Estimated by a model fitted to DFT

According to ML-r²SCAN+rVV10, cubic sodium selenide (110) deposited on orthorhombic barium metaplumbate (001) has a work of separation of 1 J/m².
At the ML-r²SCAN+rVV10 level, cubic germanium(111) deposited on 4H silicon carbide (0001)A shows a work of separation of 3 J/m².
According to ML-r²SCAN+rVV10, P21/c La2Si2O7(001) on Pm-3m KMgF3(100) has a work of separation of 0.9 J/m².
At the ML-r²SCAN+rVV10 level, Pnnm CrB4(101) on R-3m SrCN2(01-12) (remark: this method failed a lab check: work of separation) shows a work of separation of 1.1 J/m².